Estimates, from a fitted model

# ML-estimated high-frequency dielectric constant; ML-estimated band gap [electronvolts]; ML-estimated volume per atom [Å³ per atom]
Rb0.5Cs0.5Cl is 2.42 8.11 35.8
Sr2Zn2Cr12O22 is 4.77 2.75 10.56
HoSc0.8Y0.2O3 is 4.09 5.79 12.62
CuCl1.96F0.04 is 4.02 2.35 21.9
SnAs2O6 is 3.57 4.06 13.93
Ca2Fe12Mn2O22 is 5.6 1.63 10.77
Zr0.76Gd0.24O1.9 is 4.61 5.13 12.36
SrBi2S4 is 10.2 1.20 25.7
Ge0.57Fe0.43Te is 21.4 0.55 24.0
Ce6NbO14P is 3.90 3.03 14.80
Nd3S1.44Te2.56 is 8.9 1.29 29.1
Sr2EuSb2 is 9.2 0.99 36.8
Au0.01Al0.99N is 4.23 5.53 10.37
La2Ti2S7 is 10.2 0.73 21.3
SnAlCl7 is 2.87 3.95 28.1
NaGaS2 (I-42d) is 4.22 3.68 22.4
Na2CuO2 is 3.56 1.73 12.76
MgNI is 4.26 3.30 23.5
Sn3(BiSe3)4 is 17.0 0.62 27.5
SnNBr is 5.01 2.17 21.5
Sr10Li9V5N18 is 5.8 1.98 14.01
VSiSe3 is 7.7 1.06 21.7
Fe0.25Sm0.8La0.2S2 is 7.0 1.13 21.9
NaSbSeI2 is 7.1 1.63 33.8